{"formula": "Fe3Na2F8", "sg": "P4332, No. 212", "xc": "ML-r2SCAN+U", "shear modulus [GPa]": 16}
{"formula": "Sr6YLa", "sg": "Pmm2, No. 25", "xc": "ML-r²SCAN", "shear modulus [GPa]": 8}
{"formula": "RhSc2Ca", "sg": "Pnma, No. 62", "xc": "ML-r²SCAN", "shear modulus [GPa]": 22}
{"formula": "Zr3Mg4C3N2", "sg": "P-6c2, No. 188", "xc": "ML-r²SCAN", "shear modulus [GPa]": 88}